Neural-network predictions for real and hypothetical materials

formula  space group  case  functional  remark  result
Sc2Ti2O7  C2/m  Sn on Ti's site  ML-DFT-HSE06  further charges may be stable  transition level above valence band (+1/0) 1.1 eV
barium tantalum vanadium oxide Ba7Ta16VO48  P-31m  -  ML-DFT-r2SCAN  -  electronic permittivity by r2SCAN 3.8
CaO(100)/Sr2Ge(100)  -  -  ML-r²SCAN+rVV10 with HSE06 band edges  -  valence offset (film less substrate) -3.6 eV
amorphous Ti0.5Si0.37Ta0.13O1.55N0.34  -  -  ML-DFT-r2SCAN  a learned potential made the glass  formation energy -2.6 eV/atom